Machine-learning estimates, not calculations

| Formula | Space group | System | Method | Remark | Result |
|---|---|---|---|---|---|
| HfO2 | P21/c | Fe_Hf–V_Hf complex with charge 0, monoclinic | ML-predicted r2SCAN | - | migration barrier 3.11 eV |
| corundum (Al2O3) | - | nearest-neighbour pair of As on the O sublattice and F at a site normally held by O | ML-HSE06 | shallow levels aren't counted | position of the 0/-2 level above the VBM 7.52 eV |
| 4H-SiC | P63mc | nearest-neighbor pair of interstitial nickel and interstitial iron | ML-estimated HSE06 | - | binding energy evaluated at mid-gap 0.55 eV |
| wurtzite AlN | - | manganese on the aluminum site paired with yttrium on the aluminum site | ML-predicted HSE06 | - | binding energy of the pair in charge state -1 0.06 eV |
| monoclinic Ga2O3 | - | substitutional Si on the Ga site and interstitial N side by side | ML-predicted HSE06 | - | binding energy at E_F = the host's own trapped hole's level -0.81 eV |